Task: estimate the ML-r²SCAN+rVV10 result for a film of YCuS₂(001) (Pnma) on AlInP₂(112) (P4̄m2) [zincblende (110)].
Answer: minimum atom–atom distance between film and substrate 2.27 angstrom